RhYO3 (space group Pnma, #62) was studied in ML-r²SCAN, where its average linear thermal expansion coefficient at 300 K equals 6.7 10⁻⁶/K.

Within ML-r2SCAN, quasi-harmonic to first order, BeN (beryllium mononitride) (space group Pnma, #62) is found to have a direction-averaged linear expansion coefficient α_L(300 K) computed with the r2SCAN functional of 5.9 10⁻⁶/K.

Within ML-r²SCAN, TiB2 (titanium diboride) (space group Pmm2, #25) is found to have an average linear thermal expansion coefficient at 300 K of 5.1 10⁻⁶/K.

Within ML-r2SCAN, quasi-harmonic to first order, Cu2NiZr (space group Cmcm, #63) is found to have a direction-averaged linear expansion coefficient α_L(300 K) computed with the r2SCAN functional of 11.6 10⁻⁶/K.

InB2 (space group P6/mmm, #191) was studied in ML-r2SCAN, quasi-harmonic to first order, where its direction-averaged linear expansion coefficient α_L(300 K) computed with the r2SCAN functional equals 13.8 10⁻⁶/K.

Ac2S3 (actinium(III) sulfide) (space group Ia-3, #206) was studied in ML-r²SCAN, where its average linear thermal expansion coefficient at 300 K equals 7.5 10⁻⁶/K.

Within ML-r2SCAN, quasi-harmonic to first order, K2Mn5CoSi2Pt6 (space group P31m, #157) is found to have a direction-averaged linear expansion coefficient α_L(300 K) computed with the r2SCAN functional of 14.1 10⁻⁶/K.

AlHf3 (space group P63/mmc, #194) was studied in ML-r2SCAN, quasi-harmonic to first order, where its direction-averaged linear expansion coefficient α_L(300 K) computed with the r2SCAN functional equals 7.4 10⁻⁶/K.

Within ML-r²SCAN, CoMgAs2O7 (space group C2, #5) is found to have an average linear thermal expansion coefficient at 300 K of 6.6 10⁻⁶/K.

Within ML-r2SCAN, quasi-harmonic to first order, GaAcN (space group R-3m, #166) is found to have a direction-averaged linear expansion coefficient α_L(300 K) computed with the r2SCAN functional of 9.5 10⁻⁶/K.

BaWO4 (space group I41/a) was studied in ML-r²SCAN, where its average linear thermal expansion coefficient at 300 K equals 11.4 10⁻⁶/K.

Within ML-r²SCAN, IrTi3O8 (space group Immm, #71) is found to have an average linear thermal expansion coefficient at 300 K of 6.1 10⁻⁶/K.

Co3NiB4 (space group Pm, #6) was studied in ML-r2SCAN, quasi-harmonic to first order, where its direction-averaged linear expansion coefficient α_L(300 K) computed with the r2SCAN functional equals 8.4 10⁻⁶/K.

SnPbS2 (space group Pm, #6) was studied in ML-r2SCAN+rVV10, quasi-harmonic to first order, where its direction-averaged linear expansion coefficient α_L(300 K) computed with the r2SCAN functional equals 13.4 10⁻⁶/K.

NiCsO2 (space group Imm2, #44) was studied in ML-r²SCAN, where its average linear thermal expansion coefficient at 300 K equals 17.1 10⁻⁶/K.

Within ML-r2SCAN, quasi-harmonic to first order, AlCuHf (space group P4/nmm, #129) is found to have a direction-averaged linear expansion coefficient α_L(300 K) computed with the r2SCAN functional of 9.8 10⁻⁶/K.